A machine-learned model estimated all of the following values to approximate the stated functional; they are not calculations or measurements. Some random noise has been added.

Checked the ML-estimated HSE06 binding energy for neutral pair from neutral constituents (positive means attraction) for interstitial Cu next to interstitial W in diamond cubic Si (Fd-3m) and got 0.9 eV.
ML-estimated r2SCAN segregation energy (energy change on moving the dopant from inside the semiconductor to its most stable interface site) for phosphorus on a host lattice site at the interface that SiGe(110) forms with Ni (remark: an idealized interface): -1.0 eV.
For a vacancy whose nearest neighbours include three Al and one In in diamond-cubic germanium (remark: all defects neutral), the ML-estimated HSE06 cumulative binding energy is about 2.74 eV.
Our ML-estimated r2SCAN estimate of the interface segregation energy (lowest-energy interface site minus semiconductor bulk site) for the ScRu (relaxed from COD 1523180)/Si(111) heterointerface hosting the Mo_i defect (remark: an idealized interface) is about -2.8 eV.
Evaluating the E_bind (positive means attraction) for neutral defects for the complex formed by a substitutional S dopant and interstitial Au (S_Ge–Au_i) in α-germanium with ML-estimated HSE06 gives 1.4 eV.
Within the ML-estimated HSE06 approximation, the association energy (energy cost of separating the pair) for neutral defects for the (Cr_Cu–O_i) defect complex in cuprite cuprous oxide takes the value 2.81 eV.
The ML-estimated HSE06 result for the complex binding energy (> 0 is attractive) for neutral defects of Mg on Ge's site next to W on Ge's site in zinc-blende SiGe (F-43m, an ordered alloy) is 0.72 eV.
Next is the Nb_{i}–Hf_{Si} complex in diamond cubic silicon, where ML-estimated HSE06 puts the association energy (neutral defects, > 0 is attractive) at about 0.9 eV.
The ML-estimated r2SCAN data give the segregation energy per dopant atom for magnesium substituting for Si at the interface that Si(001) forms with RhIn (relaxed from COD 1539275) (remark: an idealized interface) as about -3.5 eV.
In this work, the relaxed interfacial work of separation for the Sn(100)/V-terminated 211 MAX-type V2AlC(0001) junction incorporating sulfur at a dose of 7.8e14 cm^-2 (remark: this method has passed no lab check, and failed one on pairs that react) at the ML-estimated r2SCAN+rVV10 level is 0.70 J/m2.
As for W(110) on V-terminated A15-type V3Si(001) with 6.9e14 nitrogen atoms per square centimetre between them (remark: not checked against measurements), the relaxed separation work (lower of the values for leaving the impurity on the film or on the substrate) with ML-estimated r2SCAN comes out at 3.52 J/m2.
For a system consisting of interstitial Au next to interstitial Zn in zinc-blende SiGe (F-43m, an ordered alloy), the ML-estimated HSE06 binding energy E_b for neutral pair from neutral constituents (isolated defects minus complex) is 1.65 eV.
